Task: estimate the ML-DFT (r2SCAN) result for HfCoV in F-43m, #216.
Answer: vibrational free energy (100 K) 28.5 meV/atom

Task: estimate the ML-r2SCAN+U result for Mg(VO)<sub>2</sub>(AsO<sub>4</sub>)<sub>2</sub> in P2<sub>1</sub>/c, #14.
Answer: vibrational free energy (100 K) 78.5 meV/atom

Task: estimate the ML-DFT (r2SCAN) result for Sr<sub>10</sub>Lu<sub>3</sub>AuO<sub>16</sub> in P-4, #81.
Answer: vibrational free energy (100 K) 44.6 meV/atom

Q: What does ML-DFT (r2SCAN) give for Heusler Fe<sub>2</sub>VGe?
A: The vibrational free energy (100 K) is 38.5 meV/atom.

Task: estimate the ML-DFT (r2SCAN) result for Tm<sub>2</sub>SiO<sub>5</sub> (thulium monosilicate) in P-43m, #215.
Answer: vibrational free energy (100 K) 73.6 meV/atom

Task: estimate the ML-DFT (r2SCAN) result for Li<sub>2</sub>SiPd<sub>2</sub>Se<sub>5</sub> in C2/c, #15.
Answer: vibrational free energy (100 K) 30.0 meV/atom

Q: What does ML-DFT (r2SCAN) give for Sr<sub>2</sub>Ni<sub>2</sub>TeO<sub>6</sub>Cl<sub>2</sub> in P2<sub>1</sub>/c, #14?
A: The vibrational free energy (100 K) is 53.1 meV/atom.

Task: estimate the ML-DFT (r2SCAN) result for As2Te3 in R3c.
Answer: vibrational free energy (100 K) 9.6 meV/atom

Q: What does ML-r2SCAN+rVV10 give for PdIF in P-1, #2?
A: The vibrational free energy (100 K) is 25.2 meV/atom.

Q: What does ML-DFT (r2SCAN) give for Pr<sub>2</sub>ZnTiO<sub>6</sub> in P2<sub>1</sub>/c, #14?
A: The vibrational free energy (100 K) is 56.5 meV/atom.

Task: estimate the ML-DFT (r2SCAN) result for C<sub>13</sub>H<sub>14</sub>N<sub>6</sub>O<sub>2</sub> in P-1, #2.
Answer: vibrational free energy (100 K) 206.7 meV/atom

Q: What does ML-DFT (r2SCAN) give for Mg<sub>2</sub>CdSe<sub>2</sub>Te in Cmc2<sub>1</sub>, #36?
A: The vibrational free energy (100 K) is 22.5 meV/atom.

Q: What does ML-r2SCAN+rVV10 give for Ca<sub>2</sub>YRh in Amm2, #38?
A: The vibrational free energy (100 K) is 16.8 meV/atom.

Task: estimate the ML-r2SCAN+U result for Ta<sub>5</sub>Mn<sub>5</sub>Al<sub>2</sub>Bi<sub>3</sub>O<sub>30</sub> in P4<sub>2</sub>nm, #102.
Answer: vibrational free energy (100 K) 69.9 meV/atom

Task: estimate the ML-r2SCAN+rVV10 result for CrPSe<sub>2</sub>S<sub>2</sub> in C2/m, #12.
Answer: vibrational free energy (100 K) 41.0 meV/atom

Task: estimate the ML-DFT (r2SCAN) result for CaGaGeO<sub>6</sub> in P-31c, #163.
Answer: vibrational free energy (100 K) 66.1 meV/atom

Q: What does ML-DFT (r2SCAN) give for CuCaO<sub>2</sub> in I4<sub>1</sub>/amd, #141?
A: The vibrational free energy (100 K) is 53.9 meV/atom.

Task: estimate the ML-DFT (r2SCAN) result for VZrAs in P4/nmm, #129.
Answer: vibrational free energy (100 K) 35.2 meV/atom

Q: What does ML-r2SCAN+U give for LiCuMnGeO<sub>4</sub> in I-4, #82?
A: The vibrational free energy (100 K) is 61.9 meV/atom.

Q: What does ML-DFT (r2SCAN) give for BaFe2P2 in I4/mmm?
A: The vibrational free energy (100 K) is 34.7 meV/atom.

Q: What does ML-DFT (r2SCAN) give for KSbF6 in R-3?
A: The vibrational free energy (100 K) is 47.1 meV/atom.

Q: What does ML-DFT (r2SCAN) give for half-Heusler LiInSi?
A: The vibrational free energy (100 K) is 37.6 meV/atom.

Q: What does ML-DFT (r2SCAN) give for YZnB in P4/nmm, #129?
A: The vibrational free energy (100 K) is 45.6 meV/atom.

Task: estimate the ML-DFT (r2SCAN) result for BaSrC<sub>2</sub>O<sub>6</sub> in P-1, #2.
Answer: vibrational free energy (100 K) 92.2 meV/atom

Task: estimate the ML-DFT (r2SCAN) result for LiIO<sub>4</sub> (lithium metaperiodate) in P2<sub>1</sub>/c, #14.
Answer: vibrational free energy (100 K) 65.2 meV/atom

Task: estimate the ML-DFT (r2SCAN) result for Hf<sub>2</sub>Sb in P6<sub>3</sub>/mmc, #194.
Answer: vibrational free energy (100 K) 15.1 meV/atom

Q: What does ML-r2SCAN+rVV10 give for Y<sub>8</sub>Si<sub>3</sub>Te<sub>4</sub>Se in R-3m, #166?
A: The vibrational free energy (100 K) is 23.4 meV/atom.

Task: estimate the ML-r2SCAN+U result for CuO<sub>2</sub> (copper dioxide) in C2/c, #15.
Answer: vibrational free energy (100 K) 70.0 meV/atom

Q: What does ML-DFT (r2SCAN) give for Sr3LaGa4Au4 in P4/mmm?
A: The vibrational free energy (100 K) is 8.6 meV/atom.

Task: estimate the ML-DFT (r2SCAN) result for AgCrZrS4 in P2.
Answer: vibrational free energy (100 K) 33.2 meV/atom

Q: What does ML-DFT (r2SCAN) give for Y<sub>7</sub>AlTcSi<sub>7</sub>O<sub>28</sub> in P1, #1?
A: The vibrational free energy (100 K) is 82.6 meV/atom.

Task: estimate the ML-DFT (r2SCAN) result for Rb2Gd4Cu4S9 in C2/m.
Answer: vibrational free energy (100 K) 24.8 meV/atom